Bi4Pt3(31-1) slab (C2/m, No. 12)
functional: ML-r²SCAN
work function: 4.17 eV

BKO8P2Zn (C2/c, No. 15)
functional: ML-r²SCAN
hole mass: 11.2 m_e

As3In4Na (P-3m1, No. 164)
functional: ML-r2SCAN+rVV10
formation energy: -0.33 eV per atom

RuAl(110)/SrO-terminated cubic perovskite-type SrTiO3(001)
functional: ML-r2SCAN+rVV10
remark: this method failed a lab check
work of separation: 0.95 J/m²

AsN7Ti3Zn6 (Pnma, No. 62)
functional: ML-r²SCAN
shear modulus: 56 GPa

GeSiS3 (C2/m)
functional: ML-r2SCAN+rVV10
hole mass: 1.14 m_e

amorphous Al0.93La0.07Ox
functional: ML-r²SCAN
remark: a learned potential made the glass
static dielectric constant: 9.8

Gd5InNi2 (I4/mcm, No. 140)
functional: ML-PBEsol
formation energy: -0.35 eV per atom

Au5Hf4Sc(010) slab (Immm, No. 71)
functional: ML-r²SCAN
work function: 4.06 eV

amorphous Si0.75Al0.17Y0.08O1.88
functional: ML-r²SCAN
remark: a learned potential made the glass
estimated gap with tail states: 4.82 eV

C2GaSSc4 (P-6m2, No. 187)
functional: ML-r²SCAN
shear modulus: 72 GPa

Al7O39Sc7Si8Sn (P-62m, No. 189)
functional: ML-r²SCAN
remark: without LO-TO splitting
highest zone-center phonon: 1130 cm⁻¹

Hf2Ni on AlGaN2(10-10)
functional: ML-r²SCAN
interface energy: -0.94 J/m²

AsBiF8Rb2 (P2_1, No. 4)
functional: ML-r²SCAN
electronic permittivity by r2SCAN: 2.40

MgPdSe2(101) slab (P4_2/mmc, No. 131)
functional: ML-r²SCAN
ionization energy: 5.53 eV

amorphous Si40Sc25Y21Mg14 oxide
functional: an ML model of a learned potential
density: 3.48 g/cm³

amorphous Cu53Ta42Lu5 oxide
functional: ML-r²SCAN
remark: a learned potential made the glass
static dielectric constant: 17.1

Zr2RuRh5B (I4mm), (001) surface
functional: ML-r²SCAN
work function: 4.58 eV

Bi2MgTe4(0001) slab (R-3m, No. 166), from the bulk band edges
functional: ML-HSE06
ionization energy: 5.31 eV

AlNbO6Pt (P312, No. 149)
functional: ML-r²SCAN
static dielectric constant: 23.9

amorphous Al56Ge23Y21 oxide
functional: ML-r2SCAN with HSE06's shift
remark: a learned potential made the glass; this method failed a lab check
estimated Tauc gap: 5.13 eV

AsCoO4(001) slab (Pbca, No. 61), from the bulk band edges
functional: ML-r2SCAN+U
ionization energy: 8.56 eV

LaScMoO6 (P312)
functional: ML-r²SCAN
electronic permittivity: 4.84

BaMgF4(010) [Cmc2_1]/Sr2NI(0001) [R-3m] interface
functional: ML-r2SCAN+rVV10
remark: this method failed a lab check
work of separation: 0.21 J/m²

Bi3InO16Ta4 (P2, No. 3)
functional: ML-HSE06
electronic permittivity: 4.91

Dy3Ti4U2(023) slab (C2/m, No. 12)
functional: ML-r²SCAN
surface energy: 1.33 J/m²

amorphous Ge0.37Si0.34S0.29
functional: ML-r²SCAN
remark: a learned potential made the glass
static dielectric constant: 14.4

amorphous Se0.64Ge0.22S0.14
functional: ML-r2SCAN+D3
remark: a learned potential made the glass
formation energy: -0.11 eV/atom

Ag7NaO24Ta8 (Pm, No. 6)
functional: ML-r²SCAN
electron effective mass: 0.60 electron masses

Ga2GeTe (I-42d), Ge on Ga's site
functional: ML-HSE06
remark: further charges may be stable
transition level above valence band (0/-1): 1.09 eV

Fe8Zn(2-1-13) slab (R-3, No. 148)
functional: ML-r²SCAN
work function: 4.62 eV

LaS deposited on Si(100)
functional: ML-r2SCAN with HSE06 band edges
remark: this method failed a lab check
electron barrier: 0.49 eV